At the ML-r²SCAN with HSE06 band edges level, a Zr2Ni contact to Ge(110) (remark: this method failed a lab check) shows a Schottky barrier height for electrons of 0.55 eV.
At the ML-DFT (r2SCAN) level, W2Pt3Ni2Cu3 (I4mm, no. 107) shows a bulk modulus of 240 GPa.